Machine-learning estimates, not calculations

surrogate r2SCAN+rVV10 predicts that a film of NdPt₂(111) on Al₄CO₄(010) (remark: this method failed a lab check: work of separation) has a work of separation of 1.8 J/m².
surrogate r2SCAN+rVV10 gives a film of LaPd₃(100) on Pt(100) a work of separation of 3.97 J/m².
surrogate r2SCAN+rVV10 gives P63/mmc MnSb(10-10) on Fd-3m Ge(110) (remark: this method failed a lab check: work of separation) a work of separation of 1.9 J/m².
surrogate r2SCAN+rVV10 predicts that a film of Sb₂Te(0001) on NiSi(111) has a work of separation of 1.46 J/m².
surrogate r2SCAN+rVV10 predicts that P63/mmc Ru(10-10) on Pnma Ca3SiO(100) (remark: this method failed a lab check: work of separation) has a work of separation of 2.28 J/m².
surrogate r2SCAN+rVV10 predicts that a film of Cu₃Au(100) on NbPd₃(001) has a work of separation of 4.69 J/m².
surrogate r2SCAN+rVV10 gives Ta(110) on Hf-ended HfB2(0001) (aluminium diboride structure) (remark: this method has passed no lab check, and failed one on pairs that react) a work of separation of 4.96 J/m².
surrogate r2SCAN+rVV10 predicts that a film of Ru₅Si₃(010) on Na₃AgO₂(110) (remark: this method failed a lab check: work of separation) has a work of separation of 1.89 J/m².
surrogate r2SCAN+rVV10 gives a film of Zr₂N₂S(0001) on Cs₂GeF₆(111) a work of separation of 0.31 J/m².
surrogate r2SCAN+rVV10 predicts that a film of HoRh(111) on ZrTe₅(010) has a work of separation of 1.86 J/m².
surrogate r2SCAN+rVV10 predicts that a film of YB₆(110) on Ag₂O(110) (remark: this method failed a lab check: work of separation) has a work of separation of 2.39 J/m².
surrogate r2SCAN+rVV10 gives a film of GdNbO₄(010) on HfS₂(0001) a work of separation of 0.22 J/m².
surrogate r2SCAN+rVV10 gives a film of TiSe(10-10) on Nb₃Au(100) a work of separation of 2.33 J/m².
surrogate r2SCAN+rVV10 gives I4/mcm W2B(101) on Pnma Ru2Si(100) a work of separation of 6.12 J/m².
surrogate r2SCAN+rVV10 gives a film of Fe₄N(100) on NbRh₃(110) a work of separation of 4.58 J/m².
surrogate r2SCAN+rVV10 gives a film of Co₂FeAl(111) on ScTe(10-10) a work of separation of 2.13 J/m².
surrogate r2SCAN+rVV10 gives a film of WB(112) on NiB(010) a work of separation of 3.33 J/m².
surrogate r2SCAN+rVV10 predicts that a film of KF(100) on MgGeAs₂(001) has a work of separation of 0.19 J/m².
surrogate r2SCAN+rVV10 gives a film of TaO₂(100) on Pt₂B(10-10) a work of separation of 1.78 J/m².
surrogate r2SCAN+rVV10 predicts that Pm-3m NdZn(100) on Pm-3m Ni3Ge(100) has a work of separation of 4.03 J/m².
surrogate r2SCAN+rVV10 predicts that a film of VB₂(10-11) on Ti₃SiC₂(0001) has a work of separation of 4.72 J/m².
surrogate r2SCAN+rVV10 gives a film of Cu₁₅Si₄(110) on InSb(110) (remark: this method failed a lab check: work of separation) a work of separation of 1.6 J/m².
surrogate r2SCAN+rVV10 gives a film of CdTe(110) on AgI(110) a work of separation of 0.57 J/m².
surrogate r2SCAN+rVV10 gives a film of Pm(0001) on ZrB₂(0001) a work of separation of 3.89 J/m².
surrogate r2SCAN+rVV10 gives a film of TaIr₃(100) on Ba₃MgNb₂O₉(01-11) (remark: this method failed a lab check: work of separation) a work of separation of 3.47 J/m².
surrogate r2SCAN+rVV10 predicts that a film of Ti₃AlN(110) on tetragonal BaTiO₃(110) (remark: this method failed a lab check: work of separation) has a work of separation of 2.94 J/m².
surrogate r2SCAN+rVV10 predicts that a film of ZrTe₃(001) on CaZrO₃(001) (remark: this method failed a lab check: work of separation) has a work of separation of 0.43 J/m².
surrogate r2SCAN+rVV10 predicts that a film of Rh(111) on Ta₂N(0001) has a work of separation of 6.39 J/m².
surrogate r2SCAN+rVV10 gives a film of Ag₃PO₄(110) on BaHfN₂(001) a work of separation of 1.54 J/m².
surrogate r2SCAN+rVV10 predicts that a film of RuAl(110) on AlF₃(10−10) (rhombohedral trifluoride structure) (remark: this method failed a lab check: a work of adhesion's change between two substrates) has a work of separation of 0.98 J/m².
surrogate r2SCAN+rVV10 gives a film of AgBr(110) on IrAs₃(110) a work of separation of 1.04 J/m².
surrogate r2SCAN+rVV10 predicts that a film of AuZn(100) on K₃As(0001) (remark: this method failed a lab check: work of separation) has a work of separation of 1.07 J/m².